Values estimated by a neural network for possibly hypothetical materials (not simulated directly)

Task: estimate the ML-r²SCAN result for Zr3Co4Ge2 in P-3m1.
Answer: max. phonon frequency 277 cm^-1

Task: estimate the ML-r²SCAN result for ReCuHf₂N₄ in #63.
Answer: max. phonon frequency 796 cm^-1

Task: estimate the ML-r²SCAN+U result for MnTiO₄ in #13.
Answer: max. phonon frequency 817 cm^-1

Task: estimate the ML-r²SCAN result for Ca3Si9B36C in R3m.
Answer: max. phonon frequency 1076 cm^-1

Q: What does ML-r²SCAN+rVV10 give for CaPt₄Se₈ in #166?
A: The max. phonon frequency is 239 cm^-1.

Q: What does ML-r²SCAN+rVV10 give for SrCa₂Te₃ in #164?
A: The max. phonon frequency is 223 cm^-1.

Task: estimate the ML-r²SCAN result for NiMg₂ in #140.
Answer: max. phonon frequency 337 cm^-1

Task: estimate the ML-r²SCAN result for Ag₂Mg₃F₈ in #12.
Answer: max. phonon frequency 552 cm^-1